Estimates from a network trained on simulations (not calculations)

When Th2Ga4Br3Cl9 (space group Pnnm) is calculated with ML-r2SCAN+rVV10, the me* is 14.4 m0.
We ran ML-HSE06 hybrid DFT on N_O in GaInZnO4 (space group Cmcm, #63) (remark: further charges may be stable) and found that its (0/−) CTL above the VBM is 1.14 eV.
We ran ML-r2SCAN meta-GGA on amorphous La71Si29 oxide (remark: a learned potential made the glass) and found that its predicted bandgap with tail states is 4.24 eV.
When bilayer PdSO3 is calculated with ML-r2SCAN+rVV10 (remark: this method failed a lab check), the work of separation is 0.309 J m⁻².
We ran ML-r2SCAN meta-GGA on AlPt2Pd3 (space group Cmmm, #65) and found that its plasma energy ħω_p is 5.02 eV.
When the Pd(111)/NiGe(011) interface is calculated with ML-r2SCAN+rVV10 (remark: this method failed a lab check), the work of separation is 3.18 J m⁻².
We ran ML-r2SCAN with hybrid band edges on GaN covered by Zr0.6Sm0.4Te1.54N0.17 (remark: a learned potential made the glass; this method failed a lab check; 4f levels left out) and found that its electron barrier from GaN into Zr0.6Sm0.4Te1.54N0.17 is 0.81 eV.
We ran ML-r2SCAN meta-GGA on Ra4CaHf5O15 (space group R-3m) and found that its formation energy per atom is -3.59 eV per atom.
We ran ML-r2SCAN+rVV10 with HSE06 band edges on P2/c ZnWO4(110) covered by Fm-3m MgO(100) and found that its hole barrier from MgO into ZnWO4 is 1.33 eV.
When YCs3F6 (space group Fm-3m, #225) is calculated with ML-r2SCAN+rVV10, the predicted Eg is 6.68 eV.
We ran ML-r2SCAN meta-GGA on Be4BAsS4 (space group P-4m2) and found that its predicted Eg is 1.85 eV.
When Ti on As's site in GdZnAsO (space group P4/nmm) is calculated with ML-HSE06 hybrid DFT (remark: further charges may be stable), the (+/0) CTL above the VBM is 0.45 eV.
We ran ML-r2SCAN meta-GGA on Al2O3 with a Nb3Hf overlayer, with 4.5 interfacial O atoms per nm² (remark: a learned potential made the glass) and found that its unrelaxed work of adhesion is 2.59 J m⁻².
When AuNa3Ge5 (space group P-62m, #189) is calculated with ML-HSE06 hybrid DFT, the predicted Eg is 0.00 eV.
We ran ML-r2SCAN meta-GGA on a single tellurium impurity atom in Mo (space group Pm-3n, #223) and found that its heat of solution with respect to the pure elemental solute is 1.10 eV.
We ran ML-r2SCAN+rVV10 with HSE06 band edges on In(101) on MgCO3(10−14) (calcite structure) and found that its electron injection barrier is 2.35 eV.
We ran ML-r2SCAN meta-GGA on La2Mo3O12 (space group C2) (remark: without LO-TO splitting) and found that its ω_max(Γ) is 941 cm-1.
When Mn3CrTa2 (space group P4/mmm, #123) is calculated with ML-r2SCAN meta-GGA, the modulus of elasticity in shear is 116 GPa.
When Ga2Mg2KFr2ClF13 (space group Cm, #8) is calculated with ML-r2SCAN meta-GGA, the hole mass is 13.3 m0.
We ran ML-r2SCAN meta-GGA on PdScB (space group Pmma, #51) and found that its modulus of elasticity in shear is 83 GPa.
We ran ML-r2SCAN+rVV10 with HSE06 band edges on a C2/m TaSb2(001) contact to Cmc2_1 SrBi2Ta2O9(100) (remark: this method failed a lab check) and found that its electron injection barrier is 0.75 eV.
We ran ML-r2SCAN meta-GGA on Rh3PdAgCuMg9 (space group P6_3/mmc, #194) and found that its formation energy per atom is -0.34 eV per atom.
When C9H15N3O6S (space group P-1, #2) is calculated with ML-r2SCAN+rVV10, the predicted Eg is 3.14 eV.
We ran ML-HSE06 hybrid DFT on V_Nb in tetragonal NbLaO4 (remark: further charges may be stable) and found that its (+/0) CTL above the VBM is 2.07 eV.